Output of a DFT surrogate for known or invented materials (not first-principles results)

Task: estimate the ML-r2SCAN+U result for MgO₆SiY₂ in No. 36.
Answer: mean electron effective mass 0.53 m_e

Task: estimate the ML-r2SCAN+U result for Cl₈IK₂Mn₂Rh in No. 149.
Answer: mean electron effective mass 5.6 m_e

Q: What does ML-r2SCAN+rVV10 give for Br₂H₇NO₆ in No. 14?
A: The mean electron effective mass is 2.06 m_e.

Q: What does ML-DFT (r2SCAN) give for Cd₂K₃O₆Sb in No. 12?
A: The mean electron effective mass is 0.34 m_e.

Task: estimate the ML-r2SCAN+rVV10 result for B₂Cs₂O₆Zr in No. 166.
Answer: mean electron effective mass 0.99 m_e

Q: What does ML-r2SCAN+rVV10 give for PaPb₂S₆Sc in No. 146?
A: The mean electron effective mass is 16.4 m_e.

Task: estimate the ML-r2SCAN+rVV10 result for C₄H₈N₁₀O₄ in No. 14.
Answer: mean electron effective mass 8.6 m_e

Q: What does ML-DFT (r2SCAN) give for BaCrCu₄P₂S₁₀ in No. 1?
A: The mean electron effective mass is 7.5 m_e.

Q: What does ML-DFT (r2SCAN) give for Ba2P2O7 in C2/m?
A: The mean electron effective mass is 0.53 m_e.

Q: What does ML-r2SCAN+rVV10 give for As₂Br₂Ca₂MgZn in No. 11?
A: The mean electron effective mass is 0.38 m_e.

Q: What does ML-DFT (r2SCAN) give for Dy₂S₅Zr in No. 200?
A: The mean electron effective mass is 0.89 m_e.

Task: estimate the ML-DFT (r2SCAN) result for Al₂O₆PoZn in No. 148.
Answer: mean electron effective mass 1.10 m_e

Q: What does ML-HSE06 with spin-orbit coupling where it matters, over all directions give for PbHg2S2I2 in P-31m?
A: The mean electron effective mass is 0.35 m_e.

Task: estimate the ML-r2SCAN+rVV10 result for FrLiTe in P4/nmm.
Answer: mean electron effective mass 0.254 m_e

Task: estimate the ML-r2SCAN+rVV10 result for K4BaSrTiSnO8 in I-42m.
Answer: mean electron effective mass 0.54 m_e

Q: What does ML-DFT (r2SCAN) give for Rb2PaSi3O9 in R3m?
A: The mean electron effective mass is 0.85 m_e.

Q: What does ML-DFT (r2SCAN) give for Na6FeH8 in Fm-3m?
A: The mean electron effective mass is 0.78 m_e.

Q: What does ML-r2SCAN+U give for CrAsF4 in Pmm2?
A: The mean electron effective mass is 2.18 m_e.

Task: estimate the ML-r2SCAN+rVV10 result for C16H28Br2O5 in P1.
Answer: mean electron effective mass 7.8 m_e

Q: What does ML-DFT (r2SCAN) give for Ag₃F₆Mo₂Na₃O₆ in No. 146?
A: The mean electron effective mass is 3.5 m_e.

Q: What does ML-DFT (r2SCAN) give for C₄GdO₁₂Tl₂Y in No. 107?
A: The mean electron effective mass is 2.13 m_e.

Task: estimate the ML-r2SCAN+U result for Li₂MnO₄Sn in No. 62.
Answer: mean electron effective mass 0.44 m_e

Q: What does ML-r2SCAN+rVV10 give for Ag₂PuS₄Y in No. 10?
A: The mean electron effective mass is 11.5 m_e.

Task: estimate the ML-r2SCAN+rVV10 result for Eu(NH3)2Br2 in C2/m.
Answer: mean electron effective mass 0.40 m_e